A fitted model's guesses for possibly hypothetical materials (not calculations):

We ran ML-r2SCAN+rVV10 on glassy boron-carbon (72 at.% B and 28 at.% C, density 2.487 g/cm³) (remark: a learned potential made the glass) and found that its Young's modulus (Y) is 379 GPa.
When glassy Al$_{27.7}$Zr$_{7.2}$Si$_{3}$O$_{62}$ is calculated with ML-r2SCAN+rVV10 (remark: a learned potential made the glass), the Young's modulus (Y) is 145 GPa.
We ran ML-r²SCAN on amorphous Fe52Zr21Si18Ta9 (remark: a learned potential made the glass; the modulus is about 15% above a fully relaxed glass's) and found that its Young's modulus (Y) is 133 GPa.
We ran ML-r2SCAN+rVV10 on amorphous Si80Y14Mg6 oxynitride with 13% N (remark: a learned potential made the glass) and found that its Young's modulus (Y) is 91 GPa.